# Approximate values from a learned model for real and hypothetical materials (not first-principles results)

| Formula | Space group | Case | Theory | Remark | Result |
|---|---|---|---|---|---|
| orthorhombic Sr₂BN₂F | Pnma | C at the N position (C_{N}) | ML-DD-RSH-CAM | further charges may be stable | transition level above valence band (0/-1) 2.55 eV |
| tetragonal Hf₁₆Cu₃Ge₄Mo | I422 | (332) surface plane | ML-RPBE | - | adsorption energy of N by RPBE -3.05 eV |
| cubic Ca₃RaF₈ | Pm3̄m | at 300 K | ML-r2SCAN | - | isotopically pure lattice thermal conductivity 3.01 W/(m K) |
| monoclinic Ga₂Co₂Ba | C2 | (001) surface plane | an ML model of the study of adsorption in HSE06+D4 (starting from r2SCAN's structures) | - | adsorption energy of H by HSE06+D4 -0.75 eV |
| monoclinic Al₁₈Ba₁₃TeO₄₃ | C2/c | - | ML-r2SCAN | - | energy of formation -3.18 eV/atom |
| triclinic V₂Cr₃Fe₃Li₄O₁₆ | P1̄ | - | ML-r2SCAN+U | - | predicted band gap 1.43 eV |
| tetragonal ordered PbSe₀.₅S₀.₅ | P4mm | - | ML-r2SCAN+rVV10 and HSE06 | - | static permittivity 85 |
| Mg2PtGaO6 | P21/c | - | ML-r2SCAN | - | energy of formation -1.83 eV/atom |
| monoclinic Ti₅CS₅ | C2/m | - | ML-HSE06 | - | predicted band gap 0.00 eV |
| triclinic SrSiLu₂Se₆ | P1 | neutral vacancy on the Si sublattice (V_{Si}), Si-rich | ML-r2SCAN | - | defect formation energy 3.46 eV |
| rhombohedral cadmium hafnate (CdHfO₃) | R3̄ | (112̄0) surface plane | ML-r2SCAN | - | ionization energy 6.75 eV |
| Ti₄P₃/SiGe(110) stack | - | - | ML-r2SCAN | - | interface energy 1.19 J/m² |